# Neural-network predictions for known or invented materials

cubic Sn2CuMn3Ge3 [F-43m]; ML-DFT-r2SCAN; shear modulus 27 GPa
CoSb2Te2O10 [P-1]; ML-r²SCAN+U; shear modulus 54 GPa